Estimates, from a fitted model

Table. ML-estimated band gap [eV].
InNaGeS4: 2.98
Ba3Te8S3Cl: 1.23
Cu3Gd3Ge2SbO14 (C2): 2.82
KH3S2O6: 6.60
Bi2MnS4: 0.82
SiAg2HgSe4: 1.55
BaSrTe2: 3.28
AgVCs2Se4: 1.41
W0.92Si0.08Se2: 1.56
Sr0.2Pb0.8S: 1.19
Ag0.8Li0.2CuHgSiS4: 1.83
Pb0.98Ba0.02Se (Fm-3m): 0.26
CaTaS0.06NO1.94: 2.37
CuNa2AsS3: 2.05
HgYKSe3: 2.41
In0.66Ga0.34As: 0.62
Er2NCl3 (C2/m): 3.33
BiPRu (Pmn21): 0.31
Gd4H10O11: 5.62
BiS3: 1.05
KCsS3: 2.39
Sr0.22Sn0.78Se: 0.84
ZnSr2O2Br2: 3.55
Hg3Te2F2: 2.20
HgPrCsS3: 3.00
Ni3Ag2As4O14 (P-1): 2.93
Ge0.1Te0.28In0.72Se0.9: 1.45
K8C16Br2O2F2: 3.22
BN0.9828O0.0172: 6.06
Sn1.8Ge0.2Bi2Te5: 0.27
CuSc3GeSe7: 1.38
Fe2NbPrO6: 1.48